Surrogate-model predictions

According to estimated DFT-HSE06, a substitutional Ba impurity at the Ga site paired with a substitutional C impurity at the Ga site (Ba_Ga–C_Ga) in hexagonal gallium(III) nitride (remark: shallow levels aren't counted) has a transition level above valence band (+1/0) of 0.99 eV.
At the ML-predicted DFT-HSE06 level, La on Zr's site next to interstitial Mn in HfZrO4 [Pc] (an ordered alloy) (remark: shallow levels aren't counted) shows a transition level above valence band (+4/+3) of 1.03 eV.
At the surrogate DFT-HSE06 level, a substitutional Ge impurity at the Zr site paired with a substitutional In impurity at the Zr site (Ge_Zr–In_Zr) in monoclinic zirconium oxide [P2₁/c] (remark: shallow levels aren't counted) shows a transition level above valence band (+2/+1) of 0.26 eV.
According to ML-estimated DFT-HSE06, Hf on Si's site next to Zn on Si's site in α-quartz SiO2 [P3221] (remark: shallow levels aren't counted) has a transition level above valence band (0/-1) of 2.35 eV.
At the ML-DFT-HSE06 level, substitutional O paired with Be in an interstitial position (O_C–Beᵢ) in cubic carbon (C) [Fd3̄m] (remark: shallow levels aren't counted) shows a transition level above valence band (0/-1) of 3.63 eV.
According to estimated DFT-HSE06, a substitutional As impurity at the Al site paired with a substitutional Ge impurity at the Al site (As_Al–Ge_Al) in rhombohedral lanthanum aluminum oxide (remark: shallow levels aren't counted) has a transition level above valence band (+1/-1) of 4.63 eV.
At the ML-predicted DFT-HSE06 level, substitutional S paired with O in an interstitial position (S_Ge–Oᵢ) in germanium-I (remark: shallow levels aren't counted) shows a transition level above valence band (+2/+1) of 0.28 eV.
At the ML-estimated DFT-HSE06 level, a substitutional Be impurity at the B site paired with a substitutional Re impurity at the B site (Be_B–Re_B) in c-boron nitride (remark: shallow levels aren't counted) shows a transition level above valence band (0/-1) of 4.52 eV.
At the ML-DFT-HSE06 level, Ca on Mo's site next to Ta on Mo's site in 2H-MoS2 [P63/mmc] (remark: shallow levels aren't counted) shows a transition level above valence band (-1/-2) of 0.72 eV.
At the ML-estimated DFT-HSE06 level, a vacant Mg site paired with Cr in an interstitial position (Va_Mg–Crᵢ) in B1 magnesia (remark: shallow levels aren't counted) shows a transition level above valence band (+2/+1) of 0.38 eV.
At the surrogate DFT-HSE06 level, a substitutional N impurity at the O site paired with a vacant Ce site (N_O–Va_Ce) in ceria (cerium(IV) oxide) [Fm3̄m] (remark: shallow levels aren't counted) shows a transition level above valence band (-1/-5) of 2.65 eV.
At the surrogate DFT-HSE06 level, a substitutional Ag impurity at the In site paired with a substitutional Mn impurity at the In site (Ag_In–Mn_In) in bixbyite indium sesquioxide [Ia3̄] (remark: shallow levels aren't counted) shows a transition level above valence band (+2/+1) of 0.38 eV.